{"compound": "strontium palladium gallium silicide SrPdGaSi2", "space_group": "I-4m2, No. 119", "system": "(001) slab", "method": "ML-r²SCAN", "direction-averaged surface stress (tensile positive) [N/m]": 0.97}
{"compound": "CsAgGeF6", "space_group": "P312, No. 149", "method": "ML-r²SCAN", "hole DOS mass mdh [m₀]": 40}